Estimates, from a fitted model

For each compound: ML-estimated band gap energy [electron-volts]; ML-estimated enthalpy of formation [eV/at.]; ML-estimated bulk modulus [GPa]; ML-estimated highest optical phonon frequency [THz]
Ho0.4Sm0.6NbO4: 4.71 -3.41 162 24.9
CsInSn2O6: 3.26 -1.96 123 22.8
LaCrTeO6: 2.98 -2.38 139 21.5
Cs2Ga2Cl6: 4.48 -1.78 14.6 10.2
LiScBr4O12: 5.10 -0.64 26.8 27.3
Cd3AgPSe6: 1.73 -0.45 42.2 12.3
CdCuS2O6 [P21/c]: 3.12 -1.33 45.3 33.4
Cd0.9Zn0.1Te0.9Se0.1: 1.50 -0.53 43.1 5.52
Ca2VO4: 0.66 -3.08 145 20.5
SnH5CI2.6Br0.4N2: 1.66 -0.31 10.0 85.6
K2Zn0.04Pd0.96Cl4: 1.89 -1.65 14.5 10.2
Sr8Pr3H9Br12O11: 5.40 -2.38 37.4 58.5
CeCd3N3 [P6_3/mmc, #194]: 1.13 -0.40 109 16.0
ZnPO3: 5.87 -2.21 90 32.5
CsHgPtCl5: 2.51 -1.12 15.1 10.5
CsCrS2 [C2/c, #15]: 1.53 -1.15 27.3 12.3
BaLa2ZnSe5: 2.16 -2.00 53 7.31
Ba3Ag1.98Tl0.02Sn2S8: 2.27 -1.28 42.7 10.4
Co2TeO5: 2.35 -1.32 150 22.7
Na2LiVS4: 2.09 -1.17 24.8 15.2
VSr2FeO6: 1.65 -2.75 150 23.8
Zn0.85Cd0.15SiP2 [I-42d, #122]: 2.17 -0.40 93 14.9
Ag0.99Cu0.01Cd2AlSe4: 1.85 -0.69 53 10.7
DyGa3S6: 2.77 -1.29 54 12.1